Predictions of a model fitted to DFT for real and hypothetical materials (not first-principles results).

crystal & method & remark & formation energy [eV/atom] \\
\hline
non-crystalline Si-Al-La-O-N (cation ratio Si:Al:La = 60:22:18, N/(N+O) = 0.4) & ML-r2SCAN & a learned potential made the glass & -2.3 \\
non-crystalline SiMgSrOx (Si:Mg:Sr = 83:10:7) & ML-r2SCAN & a learned potential made the glass & -2.9 \\
non-crystalline Si0.56Ta0.39Y0.05Ox & ML-r2SCAN & a learned potential made the glass & -3.0 \\
non-crystalline Mg-Si-O-N (cation ratio Mg:Si = 60:40, N/(N+O) = 0.33) & ML-r2SCAN & a learned potential made the glass & -2.3 \\
amorphous Ga60Al29Sr11 oxide & ML-r2SCAN & a learned potential made the glass & -2.6 \\
non-crystalline Si–As–Se (9 at.% Si, 15 at.% As and 76 at.% Se) & ML-r²SCAN+D3 & a learned potential made the glass & -0.1 \\
amorphous Ge27Ga13As10Se50 & ML-r²SCAN+D3 & a learned potential made the glass & -0.2 \\
amorphous Si79Sr21 oxynitride with 33% N & ML-r2SCAN & a learned potential made the glass & -2.3 \\
amorphous Y47Al29Si24 oxynitride with 20% N & ML-r2SCAN & a learned potential made the glass & -3.0 \\
amorphous Ge16Sb13Ga16Se55 & ML-r²SCAN+D3 & a learned potential made the glass & -0.3 \\
non-crystalline Ga–Si–As–Se (13 at.% Ga, 12 at.% Si, 45 at.% As and 30 at.% Se) & ML-r²SCAN+D3 & a learned potential made the glass & -0.2 \\
amorphous As34Ga6Si13Te41Se6 & ML-r²SCAN+D3 & a learned potential made the glass & 0.0 \\
non-crystalline As–Sb–Te (17 at.% As, 11 at.% Sb and 72 at.% Te) & ML-r²SCAN+D3 & a learned potential made the glass & 0.1 \\
non-crystalline Si0.58Ta0.36Y0.06Ox & ML-r2SCAN & a learned potential made the glass & -3.0 \\
amorphous Si16Ga2S82 & ML-r²SCAN+D3 & a learned potential made the glass & -0.3 \\
non-crystalline Ge–Te–Se (20 at.% Ge, 53 at.% Te and 27 at.% Se) & ML-r²SCAN+D3 & a learned potential made the glass & 0.0 \\